Please note that all values here are machine-learned estimates of the indicated method's results, not actual calculations or measurements. Some random noise has been added.

The ML-predicted HSE06 functional places the pairwise binding energy for one La atom in place of a host Si atom as a nearest neighbour of an extra Ru atom between lattice sites in silicon (remark: all defects neutral) at 2.83 eV.
As for a defect pair in silicon with one Zn atom in an interstitial position next to a single Pd interstitial, the binding energy (neutral pair relative to its separate neutral parts, positive if bound) with ML-predicted HSE06 comes out at 0.96 eV.
Next is the YZn/Si(001) interface with substitutional Mg (remark: an idealized interface), where ML-predicted r2SCAN puts the segregation energy (final minus initial energy as the dopant leaves the semiconductor interior for the best interface site) at about -2.8 eV.
The entry for the Ag-on-Ge substitution in the first coordination shell of substitutional Si on the Ge site in germanium records the ML-predicted HSE06 defect binding energy (pair and separate parts all uncharged, positive means bound) as -0.3 eV.
Density functional theory with ML-predicted r2SCAN puts the interface segregation energy (referenced to the dopant inside the semiconductor, negative if the best interface site attracts it) for a substitutional S atom at the interface between VPd3 (relaxed from COD 2311010) and SiGe(001) (remark: an idealized interface) at about -1.78 eV.
For anti-CdI2-type Ta2C(01-12) coated with Ru(0001), with 5.5 N atoms per square nanometre at the boundary (remark: this method has passed no lab check, and failed one on pairs that react), we find the ML-predicted r2SCAN+rVV10 relaxed work of separation (impurity left on the energetically preferred surface) to be 3.27 J/m².
We report the ML-predicted HSE06 complex binding energy (sum of the two neutral formation energies minus that of the neutral pair) for Be at a site normally held by Zn directly beside a single Se atom replacing O in wurtzite ZnO as 0.8 eV.
The ML-predicted HSE06 result for the defect-pair binding energy (all species neutral, positive for attraction) of a complex of an extra Al atom between lattice sites and a single Sb atom replacing C at nearest-neighbour separation in SiC (F-43m) is 0.1 eV.
Evaluating the defect-pair binding energy for a single vanadium atom replacing Ti as a nearest neighbour of a single Pt interstitial in tetragonal SrTiO3 (remark: all defects neutral) with ML-predicted HSE06 gives 0.5 eV.
In the case of Mn5Si3-type Ti5Si3(10-10) covered first with 4.6e14 C atoms per square centimetre and then with W(110) (remark: this method has passed no lab check, and failed one on pairs that react), the work of separation (relaxed separated slabs minus the joined interface, per unit area, with the impurity on its preferred side) from ML-predicted r2SCAN+rVV10 is 5.00 J/m2.
Question: For O at a site normally held by C directly beside Be substituting for Si in 3C-SiC, what is the neutral-pair binding energy in ML-predicted HSE06? Answer: about 4.23 eV.
Question: For S at a site normally held by Si where SrGe meets Si(110) (remark: an idealized interface), what is the dopant segregation energy (positive if the dopant prefers the semiconductor interior to every interface site) in ML-predicted r2SCAN? Answer: about -3.43 eV.
